# Output of a DFT surrogate for possibly hypothetical materials (not first-principles results)

* CaMg15Sn7As [P-31m]: ML-r²SCAN universal anisotropy index A^U 0.224
* Cs2BaSe4 [C2/m, no. 12], at T = 300 K: ML-r²SCAN+rVV10 median MFP of heat-carrying phonons 10.7 nm
* YSeCl [Pnma]: ML-r²SCAN+rVV10 estimated band-gap deformation potential dE_g/d ln V 1.79 eV
* Pd3Mg2Ga [I4mm, no. 107]: ML-r²SCAN absorptive part of the interband relative permittivity at 5 eV 5.51
* Tl3Cu2SrF9 [P-3m1, no. 164]: ML-r²SCAN DOS spin polarization at E_F -100 %
* Ta24W7Sb [Fmmm, no. 69]: ML-r²SCAN average volume per atom 17.6 Å^3/atom
* IH4AlMo2O8 [P2_1, no. 4]: ML-r²SCAN+U shifted to the HSE06 gap static refractive index n(0) 1.96
* AlTe [Fm-3m]: ML-r²SCAN incompressibility K 62 GPa
* La3Co2Si2 [Immm, no. 71]: ML-r²SCAN λ × ρ_0 28.4 ×10⁻¹⁶ Ω m²
* YRhSb(001) surface [P2_1/c, no. 14]: ML-r²SCAN+rVV10 azimuthally averaged tensile surface stress 1.26 N/m
* Ga4SbP3 [P63mc]: ML-r²SCAN+rVV10 and r²SCAN total infrared intensity 2293 km/mol
* Ni3Co2O6 [C2/m, no. 12]: ML-r²SCAN+U separation of the two highest valence bands in the VBM spin channel 0.025 eV
* Cs4CrSn2RhF14 [P2_1, no. 4]: ML-r²SCAN+U and HSE06 below-bandgap Fresnel reflectance 0.0520
* Zr3SrZn12 [P4/mmm, no. 123]: ML-r²SCAN reflectance at 650 nm 51.1 %
* Cr2SnSe5 [P21/m]: ML-r²SCAN+rVV10 modulus of elasticity in tension 54 GPa
* MgNb5V5Rh3 [Pm, no. 6]: ML-r²SCAN σ_abs/V for a small spherical nanoparticle in water at λ = 700–1350 nm 2.80 μm²/μm³